Provenance: each value below was estimated by a machine-learned model emulating the named method, and none was calculated or measured. Some random noise has been added.

With ML-HSE06, the interstitial-to-cluster binding energy for silicon containing a single Pd interstitial attached to the vacancy-dopant cluster In2V (remark: all defects neutral) is 2.2 eV.
Next is an extra Au atom between lattice sites and S at a site normally held by O in adjacent positions in the rock-salt MgO lattice, where ML-HSE06 puts the association energy (energy released on pairing, with all species neutral) at 0.64 eV.
We report the ML-r2SCAN+rVV10 relaxed film-substrate work of separation for the Bi(0001)/Mo-ended rhombohedral MoB2-type MoB2(0001) boundary decorated with Cr impurities at 1.1e15 cm⁻² (remark: this method has passed no lab check, and failed one on pairs that react) as 2.45 J/m2.
The ML-HSE06 value of the total neutral-cluster binding energy for the vacancy-centred SBi3V cluster in germanium is 7.0 eV.
The entry for CuPd(110) on bixbyite-type In2O3(110) with 13.8 atoms/nm² of Cl where the two meet (remark: this method failed a lab check: a work of adhesion's change between two substrates) records the ML-r2SCAN+rVV10 relaxed interfacial work of separation as about 0.6 J/m2.
We consider Ag(111) in contact with Hf-ended HfB2(0001) (aluminium diboride structure) across an interface containing 6.7 atoms/nm² of Cl (remark: this method has passed no lab check, and failed one on pairs that react), for which the ML-r2SCAN+rVV10 relaxed film-substrate work of separation is about 0.5 J/m2.
Next is a complex of one Sn atom in place of a host Ga atom and Cl occupying one Sb site at nearest-neighbour separation in zinc-blende GaSb, where ML-HSE06 puts the complex binding energy (sum of the two neutral formation energies minus that of the neutral pair) at 0.8 eV.
Within the ML-HSE06 approximation, the binding energy (energy released when two neutral defects form a neutral pair) for a single Sb atom replacing O immediately neighbouring the Te_O substitutional defect in β-Ga2O3 takes the value about -0.1 eV.
